Every entry in this file is a machine-learned estimate of what the listed functional would return, not a calculated or measured result. Some random noise has been added.

Result for TiAl2 (relaxed from COD 1528043) on Si(111) with P at a site normally held by Si at the interface (remark: an idealized interface), surrogate r2SCAN level, interface segregation energy (lowest-energy interface site minus semiconductor bulk site): -0.53 eV.
Surrogate r2SCAN dopant segregation energy for one Se atom in place of a host Ge atom at the NiSi2/Ge(111) interface (remark: an idealized interface): -1.8 eV.
The surrogate r2SCAN functional places the segregation energy for P at a site normally held by Si at the buried interface of Rh-covered Si(001) (remark: an idealized interface) at -0.8 eV.
We consider Pt at an interstitial site placed at the Ag-on-Ge(111) interface (remark: an idealized interface), for which the surrogate r2SCAN interface segregation energy (lowest-energy interface site minus semiconductor bulk site) is about -1.26 eV.
We consider an extra Ta atom between lattice sites located at the Si(110)/FeB4 boundary (remark: an idealized interface), for which the surrogate r2SCAN segregation energy is -2.4 eV.
The surrogate r2SCAN result for the interfacial segregation energy (energy at the preferred interface site, taking the semiconductor interior as zero) of Sb at a site normally held by Si at the interface of Si(001) with an overlayer of La5Si3 (remark: an idealized interface) is about -1.46 eV.
With exchange and correlation described by surrogate r2SCAN, the solute segregation energy (energy with the dopant at its preferred interface site less that with it in the semiconductor) for the CoSi2 (fluorite type)/Si(111) heterointerface hosting Na at an interstitial site (remark: an idealized interface) is about -0.3 eV.
For a substitutional P atom at the interface between Mo2B and Ge(111) (remark: an idealized interface), surrogate r2SCAN gives the segregation energy (energy change on moving the dopant from inside the semiconductor to its most stable interface site) as about -1.6 eV.
In the case of vanadium at an interstitial site at the interface between Os (hcp) and Ge(001) (remark: an idealized interface), the interface segregation energy (referenced to the dopant inside the semiconductor, negative if the best interface site attracts it) from surrogate r2SCAN is -3.2 eV.
For Se substituting for Si sitting between the CoSi film and the SiGe(001) surface (remark: an idealized interface), we find the surrogate r2SCAN energy of segregation (dopant at the optimal interface site minus dopant in the semiconductor) to be -2.15 eV.
The segregation energy that surrogate r2SCAN assigns to the B_i defect in the interfacial region of amorphous Tm0.9Zn0.1O1.45/Ge(001) (remark: an idealized interface; a learned potential made the glass) is -6.4 eV.
The short answer is that the surrogate r2SCAN segregation energy per atom (most stable interface position minus a position inside the semiconductor) for an extra Cl atom between lattice sites at the plane of contact between CaSi and SiGe(001) (remark: an idealized interface) is -4.45 eV.
Our surrogate r2SCAN estimate of the best-site segregation energy (interface minus semiconductor interior) for NbSi2 on SiGe(001) with an extra Mn atom between lattice sites at the interface (remark: an idealized interface) is -3.80 eV.
The table lists the surrogate r2SCAN dopant segregation energy (positive if the dopant prefers the semiconductor interior to every interface site) for a single N interstitial located at the Si(001)/amorphous Mg0.8Al0.2O1.1 boundary (remark: an idealized interface; a learned potential made the glass) as about -0.9 eV.
In the case of C occupying one Si site where Pd3P (relaxed from COD 1539070) meets SiGe(001) (remark: an idealized interface), the best-site segregation energy (interface minus semiconductor interior) from surrogate r2SCAN is -0.13 eV.
With surrogate r2SCAN, the segregation energy for H at an interstitial site at the junction of Zn and Si(111) (remark: an idealized interface) is -0.8 eV.
For an extra N atom between lattice sites sitting between the ScGe film and the Ge(111) surface (remark: an idealized interface), the interfacial segregation energy (energy at the preferred interface site, taking the semiconductor interior as zero) at the surrogate r2SCAN level of theory is -3.2 eV.
In this work, the interface segregation energy (lowest-energy interface site minus semiconductor bulk site) for S on the Ge sublattice in the interfacial region of Pd2Ge (Fe2P type)/Ge(111) (remark: an idealized interface) at the surrogate r2SCAN level is -1.83 eV.
